TiCuGe(210) (Pnma, #62) | ML-r2SCAN | E_ads(F) from r2SCAN -1.71 eV
Li2Co3MnO8(111) (C2/m, #12) | ML-r2SCAN | ΔE_CH3* (r2SCAN) -0.41 eV
C7H9N3O (P21/c), (001) surface | ML-RPBE | E_ads of HCOO (RPBE) 0.06 eV
Li7Mg5(40-1) (C2/m, #12) | ML-RPBE | RPBE-calculated hydrogen adsorption energy ΔE_H* -0.41 eV